* C40 TaGe2(10-11) grown on bcc W(110): ML-r2SCAN+rVV10 (remark: this method failed a lab check) work of separation 4.13 J/m²
* hexagonal perovskite Ba5Ta4O15(0001) grown on β-In2S3(001): ML-r2SCAN+rVV10 (remark: this method failed a lab check) work of separation 0.64 J/m²
* Im-3m Li(110) on P63mc GaN(11-20), fit 2: ML-r2SCAN+rVV10 (remark: this method failed a lab check) work of separation 1.89 J/m²
* orthorhombic MgTi2O5(110) grown on hexagonal Ti(0001): ML-r2SCAN+rVV10 (remark: this method failed a lab check) work of separation 3.06 J/m²
* CsCl-type NdCd(110) grown on rhombohedral RbDyS2(10-11): ML-r2SCAN+rVV10 (remark: this method failed a lab check) work of separation 0.72 J/m²
* trigonal Sc2C(0001) grown on orthorhombic SrCaGe(001): ML-r2SCAN+rVV10 (remark: this method failed a lab check) work of separation 1.32 J/m²
* monoclinic Ni3Sn4(20-1) grown on hexagonal ZnO(11-20): ML-r2SCAN+rVV10 (remark: this method failed a lab check) work of separation 1.28 J/m²
* orthorhombic SrN6(011) grown on tetragonal Pb2ZrTiO6(100) [perovskite (110)]: ML-r2SCAN+rVV10 (remark: this method failed a lab check) work of separation 1.05 J/m²
* hexagonal Mg(10-10) grown on rhombohedral ScCl3(0001): ML-r2SCAN+rVV10 (remark: this method failed a lab check) work of separation 0.23 J/m²
* cubic OsSi(100) grown on orthorhombic V2B3(010): ML-r2SCAN+rVV10 (remark: this method failed a lab check) work of separation 5.02 J/m²
* hexagonal Hf(0001) grown on scheelite-type HfGeO4(103): ML-r2SCAN+rVV10 (remark: this method failed a lab check) work of separation 3.80 J/m²
* L12 VRh3(111) grown on orthorhombic BaSiN2(010): ML-r2SCAN+rVV10 (remark: this method failed a lab check) work of separation 0.85 J/m²
* hexagonal AuSn(10-11) grown on monoclinic MgGeO3(11-1), lattice match 3: ML-r2SCAN+rVV10 (remark: this method failed a lab check) work of separation 0.76 J/m²
* hexagonal Sm(0001) grown on orthorhombic CsPbBr3(010): ML-r2SCAN+rVV10 (remark: this method failed a lab check) work of separation 1.72 J/m²
* α-BiTaO4(100) grown on orthorhombic InBr(110): ML-r2SCAN+rVV10 (remark: this method failed a lab check) work of separation 0.57 J/m²
* InSe(0001) (P63/mmc) grown on orthorhombic Sb2S3(101): ML-r2SCAN+rVV10 (remark: this method failed a lab check) work of separation 0.18 J/m²